{"compound": "glassy AlGeTeSe (atomic ratio Al:Ge:Te:Se = 16:25:45:14)", "method": "ML-r2SCAN+rVV10", "remark": "a learned potential made the glass", "formation energy [eV/atom]": -0.2}
{"compound": "glassy Ta–Y–O (25.8 at.% Ta, 3.9 at.% Y and 70.3 at.% O)", "method": "ML-r2SCAN+rVV10", "remark": "a learned potential made the glass", "formation energy [eV/atom]": -3.1}
{"compound": "amorphous Si39Ca31Al30 oxide", "method": "ML-r2SCAN+rVV10", "remark": "a learned potential made the glass", "formation energy [eV/atom]": -3.2}
{"compound": "amorphous Si78Mo15B7 oxynitride with 47% N", "method": "ML-r2SCAN+rVV10", "remark": "a learned potential made the glass", "formation energy [eV/atom]": -1.9}
{"compound": "glassy Ta–Y–Ti–O (21.5 at.% Ta, 8.1 at.% Y, 1.6 at.% Ti and 68.9 at.% O)", "method": "ML-r2SCAN+rVV10", "remark": "a learned potential made the glass", "formation energy [eV/atom]": -3.3}
{"compound": "glassy Ga–Si–B–O (22.3 at.% Ga, 11.3 at.% Si, 4.2 at.% B and 62.3 at.% O)", "method": "ML-r2SCAN+rVV10", "remark": "a learned potential made the glass", "formation energy [eV/atom]": -2.3}
{"compound": "glassy Al–Nb–Hf–O (17.7 at.% Al, 9 at.% Nb, 8 at.% Hf and 65.2 at.% O)", "method": "ML-r2SCAN+rVV10", "remark": "a learned potential made the glass", "formation energy [eV/atom]": -3.2}
{"compound": "amorphous Lu55Ti45 oxide", "method": "ML-r2SCAN+rVV10", "remark": "a learned potential made the glass", "formation energy [eV/atom]": -3.6}
{"compound": "a-WMo (atomic ratio W:Mo = 72:28)", "method": "ML-r²SCAN", "remark": "a learned potential made the glass", "formation energy [eV/atom]": 0.4}
{"compound": "amorphous Si32Se57Te11", "method": "ML-r2SCAN+rVV10", "remark": "a learned potential made the glass", "formation energy [eV/atom]": -0.3}
{"compound": "glassy In–Ga–Zn–O (31 at.% In, 8 at.% Ga, 1.2 at.% Zn and 59.8 at.% O)", "method": "ML-r2SCAN+rVV10", "remark": "a learned potential made the glass", "formation energy [eV/atom]": -1.8}
{"compound": "glassy AlTeS (atomic ratio Al:Te:S = 34:29:37)", "method": "ML-r2SCAN+rVV10", "remark": "a learned potential made the glass", "formation energy [eV/atom]": -0.7}
{"compound": "amorphous Zr37La36Hf27 oxynitride with 63% N", "method": "ML-r2SCAN+rVV10", "remark": "a learned potential made the glass", "formation energy [eV/atom]": -2.4}
{"compound": "glassy AlBN (atomic ratio Al:B:N = 24:65:11, 2.163 g/cc)", "method": "ML-r2SCAN+rVV10", "remark": "a learned potential made the glass", "formation energy [eV/atom]": -0.1}
{"compound": "amorphous Ge46Se43S11", "method": "ML-r2SCAN+rVV10", "remark": "a learned potential made the glass", "formation energy [eV/atom]": -0.1}
{"compound": "amorphous Ti78Sb22 oxide", "method": "ML-r2SCAN+rVV10", "remark": "a learned potential made the glass", "formation energy [eV/atom]": -2.9}